# Predictions of a model fitted to DFT for real and hypothetical materials (not first-principles results)

compound & symmetry & functional & ΔE_f [eV atom⁻¹] \\
\hline
Sc4Pd3S (scandium palladium sulfide) & Pm, monoclinic & ML-r2SCAN & -1.11 \\
Fe2CoNi12Rh intermetallic & P63/mmc, hexagonal & ML-r2SCAN & -0.04 \\
Be2Cr2S5 (beryllium chromium sulfide) & P-6m2, hexagonal & ML-r2SCAN+rVV10 & -0.97 \\
K4Zn4TeS5O2 & P63/m, hexagonal & ML-HSE06+D3 & -1.08 \\
Mo3Ga3C & Fd-3m & ML-r2SCAN & -0.07 \\
InAu5 intermetallic & P21/m, monoclinic & ML-r2SCAN & -0.09 \\
PoPb2O6 & Cmm2, orthorhombic & ML-HSE06 & -0.76 \\
BaBi2Ag2O8 (barium bismuth silver oxide) & R-3, rhombohedral & ML-r2SCAN+U & -0.96 \\
CaC6 & R-3 & ML-r2SCAN & -0.05 \\
Sr3Ti2Mg3 & Immm & ML-r2SCAN & 0.11 \\
TbMn2CuSb3 (terbium manganese copper antimonide) & R3m, rhombohedral & ML-r2SCAN & -0.49 \\
Mg2BeAs2 (magnesium beryllium arsenide) & P3m1, trigonal & ML-HSE06 & -0.54 \\